magnesium neptunium oxide MgNpO$_{4}$ (space group Cmmm, No. 65); ML-DFT-r2SCAN; conduction-band effective mass: 4.1 m0